At the ML model of a learned potential level, a-Se-Sb-Si (18 at.% Sb and 14 at.% Si, balance Se) shows a density of 4.2 g/cm³.
According to ML-RPBE, the (111) surface of Ca2Pt3Ge2 (space group C2/m) has an adsorption energy of H by RPBE of -0.3 eV.
At the ML-r2SCAN+rVV10 level, amorphous lanthanum yttrium hafnium zirconium oxide (La0.6Y0.22Hf0.09Zr0.09O1.59) (remark: a learned potential made the glass) shows a density of 6.2 g/cm³.
According to ML-r2SCAN, monoclinic Ca8GaSn2(001) surface (space group C2/m) has a work function of 2.8 eV.
At the ML-r2SCAN+rVV10 level, tetragonal Ba2IrO4 (space group I4/mmm) shows a shear modulus of 57 GPa.
At the ML-r2SCAN+rVV10 with HSE06 band edges level, monolayer MoSe2 in contact with NiAl(110) (remark: this method failed a lab check) shows an electron barrier of 0.7 eV.
At the ML-r2SCANh level, tetragonal CeNCl (space group P4/nmm) (remark: without LO-TO splitting) shows a highest zone-center phonon of 589 cm⁻¹.
According to ML-r2SCAN+rVV10, 2L-SnBi2S4 (remark: this method failed a lab check) has a work of separation of 0.28 J/m².
According to ML-r2SCAN+rVV10, HfRu2S6 (space group P21/c) has a formation energy of -0.9 eV per atom.
At the ML-r2SCAN level, the (001) surface of LuGeS (space group P4/nmm) shows an adsorption energy of H by r2SCAN of 0.4 eV.
At the ML-HSE06 + SOC level, the junction between Si0.03125Ge0.96875 and Si0.5625Ge0.4375, (110) orientation, at the in-plane lattice constant of Ge (remark: this method failed a lab check) shows a hole barrier from the first layer into the second of 0.3 eV.
According to ML-r2SCAN with HSE06 band edges, erbium substituting for silver in InAgS2 (space group I-42d, #122) (remark: further charges may be stable; 4f levels left out) has a transition level above valence band (+1/0) of 1.5 eV.
At the ML-r2SCAN+rVV10 level, the Na(110)/LaZn5(11-21) interface (remark: this method failed a lab check) shows a work of separation of 1.0 J/m².
At the ML-r2SCAN level, CaAl4S7 (space group Pmn21) (remark: without LO-TO splitting) shows a highest zone-center phonon of 536 cm⁻¹.
According to ML-r2SCAN+rVV10, a-Zr-C (41 at.% C, balance Zr, 2.778 g/cc) (remark: a learned potential made the glass) has a formation energy of -0.3 eV/atom.
At the ML-r2SCAN+rVV10 with HSE06 band edges level, the SiO2(110) (rutile type)–Pt(111) interface shows an electron barrier of 4.1 eV.